hexagonal K2MgAuAs (potassium magnesium gold arsenide) (P63/mmc), (10-12) slab, from the bulk band edges | ML-DFT (r2SCAN) | valence band maximum below the vacuum level 2.85 eV
monoclinic AlGe3N5 (Cm) | ML-DFT (r2SCAN) | estimated bandgap 1.98 eV